Surrogate-model predictions

SiC (P63mc), N migration by the vacancy mechanism, 4H, on Si's site, paired with a vacancy of Si, charge -3 | ML-r2SCAN | migration barrier: 4.2 eV